Rough figures, taken from calculations and perturbed at random

4H-SiC (P63mc), C on Si's site next to Cl on C's site; approximate HSE06 (remark: C_Si–Cl_C can rearrange into a lower defect); binding energy with pair and constituents neutral: 2.71 eV
wurtzite GaN, As-on-N substitution directly beside Be on the Ga sublattice; approximate HSE06 (remark: As_N–Be_Ga can rearrange into a lower defect); binding energy (positive if they attract) (As_N(+1) + Be_Ga(0) + h⁺ → As_N–Be_Ga(+2)): 2.32 eV
silicon, first-neighbour pair formed by Sb occupying one Si site and a single C interstitial; approximate HSE06; stabilization energy of the pair in Sb_Si(+1) + C_i(+1) → Sb_Si–C_i(+2): -0.17 eV
zinc-blende GaAs, S on As's site next to Sn on Ga's site; approximate HSE06; binding energy, neutral complex from neutral partners: 0.56 eV
monoclinic Ga2O3, N on the O site paired with substitutional Ti on the Ga sublattice; approximate HSE06; binding energy with pair and constituents neutral: 1.73 eV
alpha-quartz SiO2 (P3221), Li atom at an interstitial site beside C in place of one Si atom; approximate HSE06 (remark: C_Si–Li_i can rearrange into a lower defect); neutral complex dissociation energy: 2.17 eV